Surrogate-model predictions

Compound & Method & Remark & Work of separation [J/m²] \\
\hline
Cu$_{2}$CdSiS$_{4}$(110) [Pmn2$_{1}$] covered by TaB(010) [Cmcm] & ML-estimated r2SCAN+rVV10 & this method failed a lab check: work of separation & 2.52 \\
Cu$_{3}$Au(111) [Pm-3m] covered by YZn(111) [Pm-3m] & ML-estimated r2SCAN+rVV10 & - & 2.88 \\
W(111) [Im-3m] covered by Pt$_{2}$Si$_{3}$(0001) [P6$_{3}$/mmc] & ML-estimated r2SCAN+rVV10 & - & 4.42 \\
YMg(100) [Pm-3m] covered by FeB(001) [Pnma] & ML-estimated r2SCAN+rVV10 & - & 2.65 \\
HoS(100) [Fm-3m] covered by SrTl(110) [Pm-3m] & ML-estimated r2SCAN+rVV10 & - & 1.04 \\
K$_{3}$P(10-10) [P6$_{3}$/mmc] covered by TiSb$_{2}$(110) [I4/mcm] & ML-estimated r2SCAN+rVV10 & this method failed a lab check: work of separation & 0.79 \\
IrO$_{2}$(110) [P4$_{2}$/mnm] covered by Mo$_{2}$B(101) [I4/mcm] & ML-estimated r2SCAN+rVV10 & - & 3.8 \\
P43212 ZnP2(001) on R-3m MgCN2(01-12) & ML-estimated r2SCAN+rVV10 & - & 0.75 \\
Pm-3m PrCd(111) on P6222 TaGe2(10-11) & ML-estimated r2SCAN+rVV10 & - & 2.77 \\
K$_{3}$OI(100) [Pm-3m] covered by HfO$_{2}$(100) [Pca2$_{1}$] & ML-estimated r2SCAN+rVV10 & - & 2.18 \\
I-4 ZnAl2Se4(001) on P-4m2 Si3Ge(110) [diamond structure (100)] & ML-estimated r2SCAN+rVV10 & - & 1.79 \\
ZrAl$_{3}$(101) [I4/mmm] covered by MoP(10-11) [P-6m2] & ML-estimated r2SCAN+rVV10 & - & 3.15 \\
Cmcm CsCuO(100) on Fd-3m Y2Ti2O7(100) & ML-estimated r2SCAN+rVV10 & - & 0.99 \\
Ti$_{2}$N(210) [P4$_{2}$/mnm] covered by Zr(10-10) [P6$_{3}$/mmc] & ML-estimated r2SCAN+rVV10 & - & 4.02 \\
CuInSe$_{2}$(103) [I-42d] covered by Ar(100) [Fm-3m] & ML-estimated r2SCAN+rVV10 & - & 0.13 \\
Rh$_{2}$P(111) [Fm-3m] covered by YSi$_{2}$(001) [I4$_{1}$/amd] & ML-estimated r2SCAN+rVV10 & - & 2.87 \\